Surrogate-model predictions

O on N's site next to Se on N's site in hexagonal GaN was studied in ML-HSE06 (remark: shallow levels aren't counted), where its +2/0 charge-state transition energy above the VBM equals 3.15 eV.